Estimated by a model fitted to DFT

Crystal, Theory, Remark, Interfacial work of separation [J m⁻²]
tetragonal PbTiO3(100) on top of ZrOS(100), ML-predicted r2SCAN+rVV10, -, 2.26
InBi(001) on top of BaTiF6(01-12), ML-predicted r2SCAN+rVV10, this method failed a lab check: work of separation, 0.26
SrCl2(111) on top of TlBiS2(0001), ML-predicted r2SCAN+rVV10, -, 0.19
TaB2(10-12) on top of TiC(100), ML-predicted r2SCAN+rVV10, -, 3.86
P6/mmm LaGa2(0001) on Im-3m Ta(110), ML-predicted r2SCAN+rVV10, -, 3.69
P-4m2 AlInP2(112) [zincblende (110)] on F-43m HoAuSn(110), ML-predicted r2SCAN+rVV10, -, 1.54
TaNi2(001) on top of TiB(001), ML-predicted r2SCAN+rVV10, -, 5.32
BaAg5(0001) on top of Cu3Al(001), ML-predicted r2SCAN+rVV10, -, 2.21
Si(111) on top of Mg2Sn(110), ML-predicted r2SCAN+rVV10, -, 1.84
hexagonal GaN(10-10) on top of AgScO2(11-20), ML-predicted r2SCAN+rVV10, -, 2.02
V8N(100) on top of TiRu(110), ML-predicted r2SCAN+rVV10, -, 5.91
LaGa2(10-12) on top of BeSe(110), ML-predicted r2SCAN+rVV10, this method failed a lab check: work of separation, 0.79
P63/mmc AuSn(10-10) on P4/mmm CuAu(001), ML-predicted r2SCAN+rVV10, -, 2.25
ReB2(10−10)/Ca(001) interface, ML-predicted r2SCAN+rVV10, "this method has passed no lab check, and failed one on pairs that react", 2.9
Ni3Sn4(100) on top of Tl(0001), ML-predicted r2SCAN+rVV10, -, 1.8
BAs(110) on top of MgSiN2(100), ML-predicted r2SCAN+rVV10, -, 2.12
ThTe(100) on top of YGe(001), ML-predicted r2SCAN+rVV10, -, 2.26
Ca3VN3(010) on top of rhombohedral Ga2O3(0001), ML-predicted r2SCAN+rVV10, -, 2.41
ThTe(111) on top of Ti5Si4(001), ML-predicted r2SCAN+rVV10, -, 2.96
Ni3S2(10-11) on top of Y2C3(100), ML-predicted r2SCAN+rVV10, -, 2.23
TiN(100) on top of V2AlC(0001), ML-predicted r2SCAN+rVV10, -, 3.16
Ti2N(110) on top of GaS(0001), ML-predicted r2SCAN+rVV10, this method failed a lab check: work of separation, 2.55
I41/amd Sn(101) on R-3c NdAlO3(0001), ML-predicted r2SCAN+rVV10, this method failed a lab check: work of separation, 0.68
TiSe2(0001) on top of FePt(101), ML-predicted r2SCAN+rVV10, -, 1.03